| Crystal | Theory | Remark | Separation work [J/m^2] |
|---|---|---|---|
| BeO(10-10) (P6_3mc)/InGaAs2(001) (P-4m2) [zincblende (100)] interface | ML-r2SCAN+rVV10 | this method failed a lab check | 0.53 |
| GeSb2Te4(0001) (R-3m)/C(100) (Fd-3m) interface | ML-r2SCAN+rVV10 | this method failed a lab check | 1.18 |